Calculated results with some random noise added

## α-Al2O3 [R-3c], Hf on Al's site next to a vacancy of O
approximate HSE06 results
remark: some electrons of Hf_Al(-2) may be the host's own
binding energy (Fermi level at the conduction band's bottom): 3.21 eV

## wurtzite GaN, Li_Ga-P_N complex
approximate HSE06 results
remark: Li_Ga–P_N can rearrange into a lower defect
neutral binding energy: 1.46 eV

## monoclinic HfO2, Sr at a site normally held by Hf next to the Sr-on-Hf substitution
approximate HSE06 results
fixed-charge binding energy (q = -4): -0.38 eV

## monoclinic ZrO2, nearest-neighbour pair of one Ca atom in place of a host Zr atom and Si substituting for Zr
approximate HSE06 results
remark: the host may rearrange around Ca_Zr–Si_Zr(0); the host may rearrange around Ca_Zr(0)
binding energy of the neutral pair: 1.12 eV

## Cu2O [Pn-3m], one Mg atom in place of a host Cu atom paired with Mg on the Cu sublattice at nearest-neighbour distance
approximate HSE06 results
remark: the host may rearrange around Mg_Cu–Mg_Cu(0)
binding energy evaluated at mid-gap: 0.62 eV

## zinc-blende BAs, nearest-neighbour configuration of an extra H atom between lattice sites and a single As atom replacing B
approximate HSE06 results
reaction energy gain for As_B(0) + H_i(-1) → As_B–H_i(-1): 0.66 eV

## diamond, 1NN complex of N on the C sublattice with N on the C sublattice
approximate HSE06 results
energy released by the reaction N_C(0) + N_C(0) → N_C–N_C(0): 4.23 eV

## CuAu-I ordered InGaAs2 [P-4m2], S_As-S_As complex, an ordered alloy
approximate HSE06 results
E_B (neutral): -0.02 eV

## rutile TiO2, aluminum substituting for titanium next to a Nb_Ti substitution
approximate HSE06 results
remark: sensitive to the host's soft mode
binding energy of the neutral pair: 2.82 eV

## bulk 2H-WS2, Nb_W-O_S pair
approximate HSE06 results
charge-neutral pair binding energy: 0.55 eV

## 4H-SiC, vacant Si site in the first coordination shell of a single O interstitial
approximate HSE06 results
remark: v_Si–O_i(-2) can rearrange into a lower defect; v_Si–O_i can rearrange into a lower defect; v_Si can rearrange into a lower defect
association energy for v_Si(-2) + O_i(0) → v_Si–O_i(-2): 2.08 eV

## zinc-blende GaAs, Ga_As-Ga_As pair
approximate HSE06 results
complex binding energy with E_F at mid-gap: 0.21 eV

## wurtzite ZnO [P63mc], Zn interstitial beside Na in place of one Zn atom
approximate HSE06 results
remark: Na_Zn–Zn_i(+1) has rearranged away from the named sites; a level of Na_Zn may be missing
neutral binding energy: 4.87 eV

## diamond cubic Si, Bi on the Si site paired with a Bi atom occupying a Si site
approximate HSE06 results
binding energy (Fermi level at mid-gap): -0.2 eV

## zinc-blende SiGe [F-43m], C on Si's site next to a vacancy of Si, an ordered alloy
approximate HSE06 results
remark: C_Si–v_Si can rearrange into a lower defect; C_Si(0) can rearrange into a lower defect
binding energy (positive if they attract) (Fermi level at the valence band's top): 0.1 eV

## germanium, As_Ge substitution next to Si replacing a Ge atom
approximate HSE06 results
neutral binding energy: 0.11 eV

## quartz (SiO2) [P3221], C substituting for O directly beside a single Zr atom replacing Si
approximate HSE06 results
remark: the host may rearrange around C_O–Zr_Si(+1)
complex binding energy, C_O(+1) + Zr_Si(0) → C_O–Zr_Si(+1): 1.09 eV

## hexagonal La2O3 [P-3m1], complex of a F atom occupying an O site and Sr replacing a La atom
approximate HSE06 results
complex binding energy, F_O(+1) + Sr_La(0) → F_O–Sr_La(+1): -0.2 eV

## beta-Ga2O3 [C2/m], complex of magnesium at a gallium site and a S_O substitution
approximate HSE06 results
binding energy of the complex formed via Mg_Ga(-1) + S_O(0) → Mg_Ga–S_O(-1): 0.33 eV

## w-AlN, Li-on-Al substitution with substitutional Li on the Al site as its nearest neighbour
approximate HSE06 results
remark: the host may rearrange around Li_Al–Li_Al(0); Li_Al–Li_Al can rearrange into a lower defect
E_B (neutral): 0.92 eV

## wurtzite BeO, nearest-neighbour pair of one Li atom in place of a host Be atom and substitutional B on the Be site
approximate HSE06 results
binding energy (positive if they attract) (B_Be(+1) + Li_Be(-1) → B_Be–Li_Be(0)): 0.8 eV

## c-BN, Si on the B sublattice and an empty B lattice site side by side
approximate HSE06 results
binding energy of the +1 complex: 0.49 eV

## bixbyite Y2O3, vacancy left by a missing O atom adjacent to a single Si atom replacing Y
approximate HSE06 results
energy lowering upon pairing, Si_Y(-1) + v_O(0) → Si_Y–v_O(-1): 1.26 eV

## bulk 2H-MoS2, nearest-neighbour configuration of a vacancy on the S sublattice and F substituting for S
approximate HSE06 results
pair binding energy at total charge -1: 0.39 eV

## cubic In2O3, single Zr atom replacing In in the first coordination shell of Hf occupying one In site
approximate HSE06 results
binding energy (positive if they attract) (Hf_In(+1) + Zr_In(+1) → Hf_In–Zr_In(+2)): 0.01 eV

## zinc-blende AlAs, complex of substitutional beryllium on the aluminum sublattice and a V_Al vacancy
approximate HSE06 results
remark: the host may rearrange around Be_Al–v_Al(0); Be_Al–v_Al can rearrange into a lower defect; v_Al(+1) can rearrange into a lower defect; v_Al can rearrange into a lower defect
binding energy of the 0 complex: 1.23 eV

## β-Si3N4, Ge_Si substitutional defect and the Ge_Si substitutional defect side by side
approximate HSE06 results
remark: Ge_Si–Ge_Si(-4) has rearranged away from the named sites; Ge_Si–Ge_Si(-4) may not be converged; some electrons of Ge_Si–Ge_Si(-4) may be the host's own
binding energy at E_F = the conduction band's bottom: -1.64 eV

## Si2N2O [Cmc21], 1NN complex of a vacancy on the Si sublattice with the N monovacancy
approximate HSE06 results
remark: v_N–v_Si can rearrange into a lower defect; v_N can rearrange into a lower defect; v_Si can rearrange into a lower defect
binding energy (positive if they attract) (v_N(+1) + v_Si(0) → v_N–v_Si(+1)): 2.36 eV

## bixbyite Sc2O3, Mg_Sc-N_O complex
approximate HSE06 results
binding energy (positive if they attract) (Mg_Sc(-1) + N_O(+4) → Mg_Sc–N_O(+3)): 1.31 eV

## HfZrO4 [Pc], complex of one Ga atom in place of a host Hf atom and Ga substituting for Hf at nearest-neighbour separation, an ordered alloy
approximate HSE06 results
remark: the host may rearrange around Ga_Hf–Ga_Hf(+1); a lower state of Ga_Hf–Ga_Hf(+1) may be missing; the host may rearrange around Ga_Hf(+1)
pair binding energy (Ga_Hf(0) + Ga_Hf(+1) → Ga_Hf–Ga_Hf(+1)): 1.19 eV

## zinc-blende GaP [F-43m], first-neighbour pair formed by N substituting for P and an empty P lattice site
approximate HSE06 results
remark: N_P–v_P(-3) can rearrange into a lower defect; N_P–v_P can rearrange into a lower defect; v_P(-3) can rearrange into a lower defect; v_P can rearrange into a lower defect; a lower state of v_P(-3) may be missing
association energy for N_P(0) + v_P(-3) → N_P–v_P(-3): 0.3 eV

## zinc-blende GaSb, single Zn atom replacing Ga in the first coordination shell of a vacancy left by a missing Ga atom
approximate HSE06 results
remark: the host may rearrange around Zn_Ga–v_Ga(0)
binding energy (positive if they attract) (between neutral defects): 0.96 eV